Surrogate-model predictions

Compound & Space group & Case & Method & Remark & Result \\
\hline
Fe(110) contact to single-layer h-BN & - & - & ML-r²SCAN+rVV10 with HSE06 band edges & this method failed a lab check & electron barrier 2.20 eV \\
Ag1 Sb1 Se2 & Pnma & Hf_Sb, in the growth environment that most promotes this defect & ML-r²SCAN+rVV10 with HSE06 band edges & further charges may be stable & formation energy with Fermi level in mid gap 1.41 eV \\
Ga2 La2 Ru1 & C2/m & - & ML-r²SCAN & - & bulk modulus 64 GPa \\
Sn(100) on Sr-terminated orthorhombic perovskite-structured SrHfO₃(010) & - & - & ML-r²SCAN+rVV10 with HSE06 band edges & - & electron barrier 2.17 eV \\
RuO₂(110) contact to single-layer GaSe & - & - & ML-r²SCAN+rVV10 & - & unrelaxed work of separation 0.35 J/m² \\
As(0001) contact to single-layer PtTe₂ & - & - & ML-r²SCAN+rVV10 & - & unrelaxed work of separation 0.30 J/m² \\
C9H16BRuS & Cc & - & ML-r²SCAN+rVV10 & - & mean electron effective mass 12.3 m_e \\
Zr-doped Ta at 650 K & - & - & ML-r²SCAN & - & free energy of segregation to grain boundaries -0.53 eV \\